| crystal | theory | remark | result |
|---|---|---|---|
| amorphous Al<sub>18.6</sub>K<sub>9.3</sub>Zr<sub>7.6</sub>B<sub>6.8</sub>O<sub>57.8</sub> | ML-r2SCAN with HSE06's shift | a learned potential made the glass; this method failed a lab check | predicted optical band gap E<sub>g</sub> from the Tauc plot 5.7 eV |
| amorphous Y<sub>13.6</sub>Sc<sub>12.4</sub>Si<sub>11.7</sub>O<sub>62.3</sub> | an ML model of a learned potential | - | density (d) 4.0 g/cm3 |